Neural-network predictions for known or invented materials (not simulated directly)

Within ML-HSE, the (101) surface of NaSiB6 (Imma) (from the bulk band edges) is found to have an ionization potential of 5.29 eV.
scandium monoselenide on gallium arsenide (110) was studied in ML-r²SCAN, where its interface energy equals 0.14 J/m².
amorphous indium tin hafnium oxide (In0.74Sn0.21Hf0.05O1.63) was studied in ML-r²SCAN (remark: a learned potential made the glass), where its static dielectric constant equals 16.3.
trigonal K2DyO2 (P-3m1) was studied in ML-r²SCAN, where its resistivity at 300 K equals 6.8 μΩ cm.
Within ML-r²SCAN+rVV10 with HSE06 band edges, ML germanium monosulfide in contact with bismuth(01-12) (remark: this method failed a lab check) is found to have an electron barrier of 1.10 eV.
Within ML-r²SCAN with HSE06's shift, amorphous Ti26Ag5Se69 (remark: a learned potential made the glass; this method failed a lab check) is found to have an estimated Tauc gap of 1.49 eV.
indium bismuthide on silicon(111), with Zr segregation was studied in ML-r²SCAN with HSE06 band edges (remark: this method failed a lab check), where its electron barrier equals 0.48 eV.
Within ML-r²SCAN, a (10-1) slab of monoclinic La2Mg (C2/c) is found to have an adsorption energy of C by r2SCAN of 1.36 eV.